# A fitted model's guesses for materials that may not exist (not simulated directly)

Q: What does ML-HSE06 + spin-orbit coupling give for the junction between Al0.875Ga0.125As0.375Sb0.625 and Zn0.625Mg0.375Se (substrate: InAs0.6875P0.3125(001))?
A: The predicted Eg(Zn0.625Mg0.375Se) is 2.15 eV.

Q: What does ML-HSE06 + spin-orbit coupling give for the junction between gallium antimonide and InAs0.125P0.875 (substrate: InP(001))?
A: The predicted Eg(InAs0.125P0.875) is 1.23 eV.

Task: estimate the ML-HSE06 + spin-orbit coupling result for the junction between In0.8125Ga0.1875As0.3125P0.6875 and GaAs0.75Sb0.25 (substrate: InP(001)).
Answer: predicted Eg(GaAs0.75Sb0.25) 0.593 eV

Task: estimate the ML-HSE06 + spin-orbit coupling result for In0.375Ga0.625As0.4375Sb0.5625/InAs0.3125P0.6875 on GaSb(001).
Answer: predicted Eg(InAs0.3125P0.6875) 0.69 eV

Task: estimate the ML-HSE06 + spin-orbit coupling result for the junction between CdS0.4375Se0.3125Te0.25 and Cd0.75Mg0.25Te (substrate: Zn0.4375Cd0.5625Se(001)).
Answer: predicted Eg(Cd0.75Mg0.25Te) 1.23 eV

Q: What does ML-HSE06 + spin-orbit coupling give for the junction between indium phosphide and Al0.875Ga0.125As0.6875Sb0.3125 (substrate: InP(110))?
A: The predicted Eg(Al0.875Ga0.125As0.6875Sb0.3125) is 1.58 eV.

Task: estimate the ML-HSE06 + spin-orbit coupling result for the junction between In0.1875Al0.625Ga0.1875As and In0.5Al0.375Ga0.125As0.9375P0.0625 (substrate: GaAs(001)).
Answer: predicted Eg(In0.5Al0.375Ga0.125As0.9375P0.0625) 1.36 eV

Q: What does ML-HSE06 + spin-orbit coupling give for the junction between Ge0.96875Sn0.03125 and In0.1875Ga0.8125As0.3125P0.6875 (substrate: Ge(110))?
A: The predicted Eg(In0.1875Ga0.8125As0.3125P0.6875) is 1.72 eV.

Q: What does ML-HSE06 + spin-orbit coupling give for the junction between indium arsenide and AlAs0.125Sb0.875 (substrate: Al0.5625Ga0.4375As0.25Sb0.75(001))?
A: The predicted Eg(AlAs0.125Sb0.875) is 1.43 eV.

Q: What does ML-HSE06 + spin-orbit coupling give for CdS0.75Te0.25/AlSb on InP(001)?
A: The predicted Eg(AlSb) is 1.10 eV.

Q: What does ML-HSE06 + spin-orbit coupling give for In0.1875Al0.8125As/GaAs on InP(001)?
A: The predicted Eg(GaAs) is 0.65 eV.

Task: estimate the ML-HSE06 + spin-orbit coupling result for the junction between InAs0.3125P0.6875 and AlAs0.3125P0.6875 (substrate: GaAs(001)).
Answer: predicted Eg(AlAs0.3125P0.6875) 1.87 eV

Task: estimate the ML-HSE06 + spin-orbit coupling result for the junction between Zn0.25Cd0.5Mg0.25S and Hg0.1875Mg0.8125S (substrate: InP(001)).
Answer: predicted Eg(Hg0.1875Mg0.8125S) 2.93 eV

Task: estimate the ML-HSE06 + spin-orbit coupling result for the junction between In0.8125Al0.125Ga0.0625As and In0.9375Al0.0625As (substrate: Al0.3125Ga0.6875Sb(001)).
Answer: predicted Eg(In0.9375Al0.0625As) 0.340 eV

Task: estimate the ML-HSE06 + spin-orbit coupling result for the junction between In0.0625Ga0.9375As and In0.25Al0.4375Ga0.3125As (substrate: Al0.8125Ga0.1875P(110)).
Answer: predicted Eg(In0.25Al0.4375Ga0.3125As) 1.15 eV

Q: What does ML-HSE06 + spin-orbit coupling give for the junction between Si0.03125Ge0.96875 and Si0.8125Ge0.1875 (substrate: Sn(001))?
A: The predicted Eg(Si0.8125Ge0.1875) is 0.118 eV.

Task: estimate the ML-HSE06 + spin-orbit coupling result for MgS0.1875Se0.8125/Cd0.125Mg0.875S0.625Se0.375 on ZnS0.3125Te0.6875(001).
Answer: predicted Eg(Cd0.125Mg0.875S0.625Se0.375) 3.58 eV

Task: estimate the ML-HSE06 + spin-orbit coupling result for Zn0.5625Cd0.4375Se/Al0.8125Ga0.1875Sb on InP(001).
Answer: predicted Eg(Al0.8125Ga0.1875Sb) 1.04 eV

Task: estimate the ML-HSE06 + spin-orbit coupling result for In0.3125Ga0.6875P/Si0.9375Sn0.0625 on Si0.75Ge0.25(001).
Answer: predicted Eg(Si0.9375Sn0.0625) 0.99 eV

Task: estimate the ML-HSE06 + spin-orbit coupling result for the junction between germanium and GaAs0.625P0.375 (substrate: Al0.3125Ga0.6875As(110)).
Answer: predicted Eg(GaAs0.625P0.375) 1.53 eV

Q: What does ML-HSE06 + spin-orbit coupling give for the junction between In0.8125Al0.125Ga0.0625P and GaP0.25Sb0.75 (substrate: InP(001))?
A: The predicted Eg(GaP0.25Sb0.75) is 0.83 eV.

Q: What does ML-HSE06 + spin-orbit coupling give for the junction between Al0.625Ga0.375As0.8125P0.1875 and In0.5625Al0.4375As0.3125P0.6875 (substrate: In0.0625Al0.9375As(001))?
A: The predicted Eg(In0.5625Al0.4375As0.3125P0.6875) is 2.04 eV.

Task: estimate the ML-HSE06 + spin-orbit coupling result for AlSb/Zn0.1875Mg0.8125Se on InP(001).
Answer: predicted Eg(Zn0.1875Mg0.8125Se) 3.20 eV

Task: estimate the ML-HSE06 + spin-orbit coupling result for the junction between cadmium selenide and Zn0.1875Cd0.625Mg0.1875Se (substrate: In0.4375Ga0.5625As(001)).
Answer: predicted Eg(Zn0.1875Cd0.625Mg0.1875Se) 1.83 eV